the Sr3BiN(100)/MgF2(110) interface was studied in ML-r²SCAN+rVV10 with HSE06 band edges, where its valence offset (film less substrate) equals 7.0 eV. Within ML-r²SCAN+rVV10 on a learned potential's paths, Te migration by the interstitial mechanism in Cd3MgTe4 (P-43m) (path: the easiest) is found to have a migration barrier of 0.2 eV. Within ML-r2SCAN, Co52Si29B13Cu6 glass (remark: a learned potential made the glass; the modulus is about 15% above a fully relaxed glass's) is found to have a Young's modulus of 186 GPa. Al0.5Ga0.5Sb/In0.875Ga0.125As0.75Sb0.25 on AlAs(001) was studied in ML-HSE06 + spin-orbit coupling (remark: this method failed a lab check), where its electron barrier from the first layer into the second equals -0.6 eV. The (010) surface of SrC3 (Immm) was studied in ML-r2SCAN, where its work function equals 2.3 eV. Within an ML model of a dielectric-dependent hybrid + spin-orbit coupling, K0.5Ag0.5NbO3/KNbO3 on BaSn0.5Ti0.5O3(001) (remark: this method failed a lab check) is found to have a hole barrier from the first layer into the second of 0.1 eV. The (10-1) facet of Ag2MgSiO4 (Pc) was studied in ML-r2SCAN, where its surface energy equals 0.8 J/m². Within an ML model of a dielectric-dependent hybrid + spin-orbit coupling, the Na0.5K0.5TaO3/LaGaO3 interface on a (001) LaAl0.25In0.75O3 substrate (remark: this method failed a lab check) is found to have an electron barrier from the first layer into the second of 1.6 eV. Within ML-r2SCAN, Cu2Mg3GeO6 (C2/m) is found to have an electronic permittivity by r2SCAN of 4.3. Within ML-r²SCAN+rVV10, the (100) facet of Cs4SiTe4 (P-43m) is found to have a surface energy of 0.2 J/m². Within ML-r²SCAN+rVV10, the (105) facet of LiPtSn4 (I4/mcm) is found to have a surface energy of 0.6 J/m². Within ML-DD-RSH-CAM, Sc on Hf's site in Ga4HfO8 (C2/m) (remark: further charges may be stable) is found to have a transition level above valence band (0/-1) of 2.2 eV. CrPt on an a-Al2O3 substrate was studied in ML-r2SCAN (remark: a learned potential made the glass; this method failed a lab check), where its effective work function equals 4.7 eV. BiSe2(10-1) covered by TaSi2(0001) was studied in ML-r²SCAN+rVV10 with HSE06 band edges (remark: this method failed a lab check), where its electron barrier equals 0.4 eV. Within ML-PBEsol, Zr4Ti2Si3Sb3 (I4mm) is found to have a formation energy of -0.8 eV per atom. a TiN(001)/Sc2Si2O7(110) stack was studied in ML-r²SCAN+rVV10 with HSE06 band edges, where its electron barrier equals 1.3 eV. Within ML-r2SCAN, Sr12In8Pd21Rh7 (R-3m) is found to have a bulk modulus of 89 GPa. Within ML-r2SCAN, PdSn on AlN(000-1) is found to have an interface energy of 2.2 J/m². Within ML-r²SCAN+rVV10, NaAu3(ILi3)6(CI)6·2H2O (P-1) is found to have an electron effective mass of 0.9 electron masses. Within ML-r²SCAN+rVV10 with HSE06 band edges, C2/c GdNbO4(010) on I4/mmm Ca4As2O(001) (remark: 4f levels left out) is found to have a valence offset (film less substrate) of -4.0 eV. an Os(0001)/ThO2(111) stack was studied in ML-r²SCAN+rVV10 (remark: this method failed a lab check), where its work of separation equals 1.3 J/m². Within ML-r²SCAN with HSE06's shift, 48.1Bi2O3–51.9ZrO2 glass (mol%) (remark: a learned potential made the glass; this method failed a lab check) is found to have an estimated Tauc gap of 3.4 eV. Si0.6Al0.23Ca0.17O1.184N0.354 glass was studied in ML-r²SCAN+rVV10 (remark: a learned potential made the glass), where its density equals 2.7 g/cm³. Mg5AgIn6 (Immm) was studied in ML-r2SCAN, where its estimated band gap equals 0.0 eV.